# Approximate values from a learned model for real and hypothetical materials (not first-principles results)

According to ML-r²SCAN, Co7Pd (space group Fm-3m) has an elastic stiffness C44 of 136.9 GPa.

According to ML-r²SCAN, CaZn2In (space group Cmcm) has an elastic stiffness C44 of 36.0 GPa.

According to ML-r2SCAN+rVV10, Ba2CaTe3 (space group P-3m1) has an elastic stiffness C44 of 29.9 GPa.

At the ML-r²SCAN level, SrPt4Ge6 (space group P-6m2) shows an elastic stiffness C44 of 34.1 GPa.

At the ML-r2SCAN+rVV10 level, gallium sesquisulfide (space group P3221) shows an elastic stiffness C44 of 23.4 GPa.

According to ML-r²SCAN, Pd3YRh8 (space group R3m) has an elastic stiffness C44 of 74.7 GPa.

At the ML-r²SCAN level, WPt3 (space group P63/mmc) shows an elastic stiffness C44 of 86.2 GPa.

According to ML-r2SCAN+rVV10 and r2SCAN, CuCdTeSe (space group I212121) has an elastic stiffness C44 of 15.4 GPa.

At the ML-r²SCAN level, Y2IrAu4Co3 (space group P-4m2) shows an elastic stiffness C44 of 35.8 GPa.

At the ML-r²SCAN level, CeZrMo4 (space group F-43m) shows an elastic stiffness C44 of 39.7 GPa.

At the ML-r²SCAN level, Ni2Mg3Ir (space group P-3m1) shows an elastic stiffness C44 of 59.4 GPa.

According to ML-r²SCAN, AlMn2GeP (space group Cmcm) has an elastic stiffness C44 of 48.7 GPa.